Estimated by a model fitted to DFT

estimated r²SCAN+rVV10 run on rutile CoF2 (110) covered by hexagonal BeO (11-20) finished: interfacial work of separation = 0.87 J/m2